# Approximate values from a learned model for materials that may not exist (not first-principles results)

## Na2ZrSe2S (space group C2/m)
ML-HSEsol results
static dielectric constant: 17.4

## HNdO (space group P4/nmm)
ML-DFT (r2SCAN) results
static dielectric constant: 14.5

## Sr7NiSn8O24 (space group Pm)
ML-DFT (r2SCAN) results
static dielectric constant: 16.8

## ordered SrSe0.5S0.5 (space group R-3m)
ML-DFT (r2SCAN) results
static dielectric constant: 10.4

## CrI3Rb (space group P2)
ML-r2SCAN+U+rVV10 and HSE06 results
static dielectric constant: 7.0

## ordered Cd0.75Zn0.25Se (space group P-43m)
ML-r2SCAN and HSE06 results
static dielectric constant: 9.5

## GeNiS3 (space group C2/m)
ML-r2SCAN and r2SCAN+rVV10 results
static dielectric constant: 8.3

## CaCuO2 (space group Cmcm)
ML-r2SCAN and HSE06 results
static dielectric constant: 12.4

## O6TeZn3 (space group Fmm2)
ML-DFT (r2SCAN) results
static dielectric constant: 14.9

## AsGaO7Sn3 (space group P-1)
ML-r2SCANh results
static dielectric constant: 12.7

## Rb3ScGaF9 (space group P-1)
ML-DFT (r2SCAN) results
static dielectric constant: 6.8

## B3CrO20P4Ra4 (space group P2)
ML-DFT (r2SCAN) results
static dielectric constant: 8.4